These notes report only estimates from a machine-learned model of what the named methods would give, not calculations or measurements. Some random noise has been added.

If you need the neutral binding energy (referenced to the two isolated neutral defects, positive if pairing is favoured) for fluorite CaF2 with an interstitial Hf atom sitting right next to substitutional Al on the Ca site, ML-estimated HSE06 gives 0.6 eV.
The entry for a single Nb interstitial adjacent to Ru on the Be sublattice in wurtzite BeO records the ML-estimated HSE06 binding energy (energy released when two neutral defects form a neutral pair) as 3.9 eV.
Our ML-estimated HSE06 estimate of the pairwise binding energy for substitutional N on the O site and one Mo atom in an interstitial position side by side in Sc2O3 (remark: all defects neutral) is about 4.0 eV.
If ML-estimated HSE06 is used for interstitial Sc immediately neighbouring one Ta atom in an interstitial position in Hf0.5Zr0.5O2 in hafnia's polar orthorhombic form, with Hf and Zr in alternate (001) planes, the resulting neutral-pair binding energy is -0.39 eV.
For reference, the ML-estimated HSE06 association energy (energy released on pairing, with all species neutral) for a complex of one Mn atom in an interstitial position and C substituting for Ga at nearest-neighbour separation in β-Ga2O3 is 2.74 eV.
For a system consisting of an empty Ti lattice site with Sr at a site normally held by Ti as its nearest neighbour in anatase TiO2, the ML-estimated HSE06 binding energy (drop in energy from two distant neutral defects to one neutral pair) is 0.6 eV.
For the 1NN complex of O at an interstitial site with one Mn atom in an interstitial position in zinc-blende GaSb, the ML-estimated HSE06 binding energy (energy released when two neutral defects form a neutral pair) is 1.24 eV.
When an extra C atom on the monolayer taken up by the V_Te defect in monolayer MoTe2 is treated with ML-estimated HSE06, the pair binding energy (neutral charge states, negative if unbound) is about 2.56 eV.
In this work, the pairwise binding energy for substitutional Sn on the In site directly beside the Bi-on-In substitution in bixbyite In2O3 (remark: all defects neutral) at the ML-estimated HSE06 level is 0.3 eV.
In ML-estimated HSE06, the pairing energy (isolated neutral defects minus neutral pair, positive if bound) associated with one Cu atom in place of a host Zn atom and interstitial Zr on neighbouring sites in zinc-blende ZnS is 4.18 eV.
In the ML-estimated HSE06 description of the As-on-N substitution in the first coordination shell of the W_B substitutional defect in bulk hexagonal BN, the pair stabilization energy (energy saved by combining two neutral defects into a neutral complex) is 2.10 eV.
For a pair of adjacent defects in hexagonal La2O3 comprising the Bi_O substitutional defect and interstitial Sc, we find the ML-estimated HSE06 pairing energy (isolated neutral defects minus neutral pair, positive if bound) to be 3.2 eV.
In this work, the binding energy (separated minus paired, all defects neutral) for a single Cu interstitial in the first coordination shell of Br on the O sublattice in ZnO at the ML-estimated HSE06 level is about -0.4 eV.
The entry for an interstitial Hf atom and B on the Zr sublattice on neighbouring sites in ZrSiO4 (I41/amd) records the ML-estimated HSE06 binding energy (separated minus paired, all defects neutral) as about 9.6 eV.
Using ML-estimated HSE06, we find that the pair binding energy (energy of the isolated neutral defects minus that of the neutral pair) for the first-neighbour pair formed by the Ta adatom and Ge at a site normally held by Te in monolayer MoTe2 is about 0.37 eV.
The value we adopt for the ML-estimated HSE06 pair binding strength (energy by which the neutral pair lies below its separate neutral constituents) of the As-on-O substitution and the Hf_i defect in adjacent positions in the HfZrO4 (Pc) lattice is 3.5 eV.
For the defect-pair binding energy (all species neutral, positive for attraction) of the O_i defect paired with a vacancy left by a missing Zn atom at nearest-neighbour distance in ZnTe (F-43m), ML-estimated HSE06 yields 1.05 eV.
